Formula	Space group	Case	Method	Mean in-plane tensile surface stress [N/m]
ZnSc2S4	Pba2, No. 32	(111)-oriented surface	ML-DFT-r2SCAN	0.04
Ba2Ru3O8	C2/m	(100) surface	ML-DFT-r2SCAN	0.39